Surrogate-model predictions

Crystal  Theory  Remark  Result
Al(111) (Fm-3m) on a RuGa2(001) (Fddd) substrate  ML-r2SCAN+rVV10  this method failed a lab check: work of separation  work of separation (WoS) 3.11 J/m2
CsAgO(101) (I4/m) on a WSe2(0001) (P6_3/mmc) substrate  ML-r2SCAN+rVV10  -  work of separation (WoS) 0.21 J/m2
PtGe(101) (Pnma) on a Hf3AlN(001) (Cmcm) substrate  ML-r2SCAN+rVV10  -  work of separation (WoS) 3.27 J/m2
WN(0001) (P-6m2) on a TaGe2(10-11) (P6_222) substrate  ML-r2SCAN+rVV10  -  work of separation (WoS) 4.53 J/m2
CaTe(100) (Fm-3m) on a CsCuO(100) (Cmcm) substrate  ML-r2SCAN+rVV10  -  work of separation (WoS) 0.58 J/m2
Pnnm Zr2Se(010) on Im-3m V(110)  ML-r2SCAN+rVV10  -  work of separation (WoS) 3.48 J/m2
ZrB2(10-11) (P6/mmm) on a MgTe(10-10) (P6_3mc) substrate  ML-r2SCAN+rVV10  this method failed a lab check: work of separation  work of separation (WoS) 1.18 J/m2
CuAlO2(10-10) (P6_3/mmc) on a PbZrO3(001) (Pbam) substrate  ML-r2SCAN+rVV10  -  work of separation (WoS) 1.12 J/m2
ZrB2(10-11) (P6/mmm) on a MgCN2(01-12) (R-3m) substrate  ML-r2SCAN+rVV10  this method failed a lab check: work of separation  work of separation (WoS) 0.82 J/m2
TiSi2(010) (Cmcm) on a HoMg(100) (Pm-3m) substrate  ML-r2SCAN+rVV10  -  work of separation (WoS) 3.14 J/m2
TiSi(001) (Pnma) on a LuPd(110) (Pm-3m) substrate  ML-r2SCAN+rVV10  -  work of separation (WoS) 2.5 J/m2
Au(001)/NiGe(210) interface  ML-r2SCAN+rVV10  this method has passed no lab check, and failed one on pairs that react  interfacial cleavage energy 2.21 J/m2
PrHg(111) (Pm-3m) on a Ge(100) (Fd-3m) substrate  ML-r2SCAN+rVV10  this method failed a lab check: work of separation  work of separation (WoS) 2.28 J/m2
Cu3Au(111)/SnO2(101) interface  ML-r2SCAN+rVV10  this method failed a lab check: a work of adhesion's change between two substrates  interfacial cleavage energy 1.82 J/m2
Pd3S(001) (Cmcm) on an In(101) (I4/mmm) substrate  ML-r2SCAN+rVV10  -  work of separation (WoS) 2.71 J/m2
PrPt2(110) (Fd-3m) on a Ru(0001) (P6_3/mmc) substrate  ML-r2SCAN+rVV10  -  work of separation (WoS) 3.68 J/m2
Ca3WO6(10-1) (P2_1/c) on a Mg2GeO4(110) (Fd-3m) substrate  ML-r2SCAN+rVV10  -  work of separation (WoS) 2.95 J/m2
Cu3Au(100) (Pm-3m) on a Pd4S(110) (P-42_1c) substrate  ML-r2SCAN+rVV10  -  work of separation (WoS) 3.47 J/m2
TaB2(10-11) (P6/mmm) on a HfO2(110) (Fm-3m) substrate  ML-r2SCAN+rVV10  this method failed a lab check: work of separation  work of separation (WoS) 1.62 J/m2
MoN(10-10) (P6_3mc) on a CuAlO2(01-12) (R-3m) substrate  ML-r2SCAN+rVV10  this method failed a lab check: work of separation  work of separation (WoS) 1.87 J/m2
InSe(0001) (P-6m2) on a Cu2O(111) (Pn-3m) substrate  ML-r2SCAN+rVV10  -  work of separation (WoS) 0.59 J/m2
Cmcm VB(010) on I41md NbAs(103)  ML-r2SCAN+rVV10  -  work of separation (WoS) 3.7 J/m2
TaIrTe4(001) (Pmn2_1) on a PaIr3(110) (Pm-3m) substrate  ML-r2SCAN+rVV10  -  work of separation (WoS) 1.85 J/m2
Ag(111) (Fm-3m) on a K3P(0001) (P6_3/mmc) substrate  ML-r2SCAN+rVV10  this method failed a lab check: work of separation  work of separation (WoS) 0.56 J/m2
BiF3(010) (Pnma) on a GaF3(01-12) (R-3c) substrate  ML-r2SCAN+rVV10  -  work of separation (WoS) 0.75 J/m2
Ba3V2O8(0001) (R-3m) on a Ga2O3(0001) (R-3c) substrate  ML-r2SCAN+rVV10  -  work of separation (WoS) 1.39 J/m2
Pm-3m ZrIr3(100) on Fm-3m NbC(100)  ML-r2SCAN+rVV10  -  work of separation (WoS) 3.82 J/m2
I41/amd CaCrO4(100) on P63/mmc MoTe2(0001)  ML-r2SCAN+rVV10  -  work of separation (WoS) 0.36 J/m2
P63/mmc Re(0001) on P4/mmm CoPt(101)  ML-r2SCAN+rVV10  -  work of separation (WoS) 5.16 J/m2
YPtSb(110) (F-43m) on a Sb2Se3(100) (Pnma) substrate  ML-r2SCAN+rVV10  -  work of separation (WoS) 0.93 J/m2
Ag2BaSnS4(010) (I222) on a TlInSe2(100) (I4/mcm) substrate  ML-r2SCAN+rVV10  -  work of separation (WoS) 0.68 J/m2
ZnGa2Se4(100) (I-4) on a Cu3TaS4(100) (P-43m) substrate  ML-r2SCAN+rVV10  -  work of separation (WoS) 0.46 J/m2